At the ML-r2SCAN+rVV10 with HSE06 band edges level, BaAgSb (10-12) covered by Zr3GeO8 (103), coincidence cell 2 shows a hole barrier from Zr3GeO8 into BaAgSb of -4.10 eV.
According to ML-r2SCAN+rVV10 with HSE06 band edges, a N dopant on a S site (NS) in BaMo3S6 (Amm2, No. 38) (remark: further charges may be stable) has a (0/−) charge transition level above the VBM of 0.35 eV.
At the ML-HSE06 level, the (110) surface of As2SeS2 (P21/c) (from the bulk band edges) shows an ionisation energy of 5.86 eV.
According to ML-r2SCAN, CdGaBiSe (R3m) has a predicted VBM–CBM gap of 0.00 eV.
At the ML-r2SCAN+U+rVV10 level, Sr2NiF6 (P1, No. 1) shows an enthalpy of formation of -3.55 eV/atom.
At the ML-r2SCAN+rVV10 with HSE06 band edges level, Se (10-10) covered by LaOF (101) shows a hole barrier from LaOF into Se of -1.48 eV.
At the ML-r2SCAN+rVV10 level, amorphous As44W19Se37 (remark: a learned potential made the glass) shows a Young's modulus of elasticity of 33.0 GPa.
At the ML-r2SCAN level, a neutral vacancy on the vanadium sublattice (v_V) in D03 vanadium-gallium (μ_V at the V-rich limit) shows an E_form of 1.61 eV.
According to ML-r2SCAN, Tl2InSbSe4 (R-3m) has a shear modulus of elasticity of 19.5 GPa.
At the ML-HSE06 + spin-orbit coupling level, the interface of CdSe0.1875Te0.8125 with Hg0.125Cd0.875Te on a (001) CdTe substrate (remark: this method failed a lab check) shows a hole barrier from CdSe0.1875Te0.8125 into Hg0.125Cd0.875Te of -0.11 eV.
According to ML-r2SCAN, GdMgGeBiO6 (P21/c, No. 14) has a high-frequency dielectric constant of 4.38.
At the ML-r2SCAN level, the Cu(Ba) alloy at 550 K shows a free energy of solute segregation to grain boundaries of -2.32 eV.
According to ML-r2SCAN+rVV10, the (11-20) facet of Zn2TeSe (P3m1, No. 156) (from the bulk band edges) has an ionisation energy of 5.26 eV.
At the ML-r2SCAN level, Sr2FeCd (P21/m, No. 11) shows a shear modulus of elasticity of 12.0 GPa.
According to ML-r2SCAN+rVV10 with HSE06 band edges, an I dopant on a S site (IS) in ZnAlSbS (R3m, No. 160) (remark: further charges may be stable) has a (+/0) charge transition level above the VBM of 0.91 eV.
At the ML-r2SCAN level, TiB2 on top of AlGaSb2 (110) shows a specific interface energy γ_i of 2.01 J m⁻².
According to ML-r2SCAN, quasi-harmonic to first order, Ti3InP (Pm-3m, No. 221) has a r2SCAN-calculated average linear thermal expansivity at T = 300 K of 8.0 ppm/°C.
At the ML-r2SCAN level, YRuPd (Pnma, No. 62) shows an enthalpy of formation of -0.50 eV/atom.
At the ML-HSE06 level, antisite N on the Zn sublattice (NZn) in ZnAl3SiN5 (P2221, No. 17) (remark: further charges may be stable) shows a (0/−) charge transition level above the VBM of 2.38 eV.
According to ML-r2SCAN, InSi2Sn3Sb (I4/mmm, No. 139) has a plasma energy ħω_p of 6.64 eV.
According to ML-r2SCAN+rVV10, the (100) facet of yttrium sulfide (Y2S3) (Fddd, No. 70) has an ionisation energy of 5.60 eV.
At the ML-r2SCAN level, Zr2MnAl7Sn (Amm2, No. 38) shows a predicted VBM–CBM gap of 0.00 eV.
At the ML-r2SCAN level, SrCaSc3Sn2Au3 (I-4m2, No. 119) shows a predicted VBM–CBM gap of 0.00 eV.
At the ML-r2SCAN+rVV10 level, La2Mg2BiTe3 (Pmmm, No. 47) shows an enthalpy of formation of -1.23 eV/atom.
According to ML-r2SCAN, melt-quenched amorphous Si-Mg-O-N (cation ratio Si:Mg = 60:40, N/(N+O) = 0.1) (remark: a learned potential made the glass) has an energy of formation of -2.71 eV/atom.
According to ML-r2SCAN+rVV10, NbGa3Te3P (Immm, No. 71) has an enthalpy of formation of -0.35 eV/atom.
At the ML-r2SCAN+rVV10 level, paired Al-on-S and S-on-Al antisites in Al3S4 (R-3m, No. 166) (charge: 0) shows an energy cost of swapping two nearby atoms of 4.57 eV.
According to ML-r2SCAN, melt-quenched amorphous Ge–Se–S (18 at.% Ge, 21 at.% Se and 61 at.% S) (remark: a learned potential made the glass) has a zero-frequency dielectric constant of 5.75.
At the ML-r2SCAN with hybrid band edges level, GaSb covered by a-Ho0.7Ta0.3O1.8 (remark: a learned potential made the glass; this method failed a lab check; 4f levels left out) shows an electron tunneling barrier of 2.12 eV.
At the ML-r2SCAN+U+rVV10 level, the (001) facet of Mg2NiO4 (P4/mmm, No. 123) shows a γ_surf of 1.10 J m⁻².
According to ML-r2SCAN+rVV10, YIn7Bi24Se48 (P-3m1, No. 164) has an average lattice thermal conductivity κ_L at 300 K without isotope scattering (Boltzmann transport equation, r2SCAN) of 0.86 W/m-K.
According to ML-r2SCAN, a-Fe–Co–B (59 at.% Fe, 32 at.% Co and 9 at.% B) (remark: a learned potential made the glass) has a mass density ρ_m of 7.88 g/cm^3.